Properties predicted by machine learning (not simulated directly):

crystal, method, remark, result
crystalline HfMoC2 on amorphous Al2O3, ML-r2SCAN, a learned potential made the glass; this method failed a lab check, effective work function 3.92 eV
"a-GaAlYON (20.9 at.% Ga, 19.6 at.% Al, 4 at.% Y, 33.3 at.% O and 22.2 at.% N)", ML-r2SCAN, a learned potential made the glass, formation energy per atom -2.04 eV atom⁻¹
"amorphous aluminum silicon scandium lanthanum oxide (Si/(Al+Si+Sc+La) = 0.36, Sc/(Al+Si+Sc+La) = 0.13, La/(Al+Si+Sc+La) = 0.06)", ML-HSE06, a learned potential made the glass, predicted Eg (with band tails) 5.58 eV
LuBiTe3 in bilayer form, ML-r2SCAN+rVV10, this method failed a lab check, work of separation W_sep 0.283 J/m2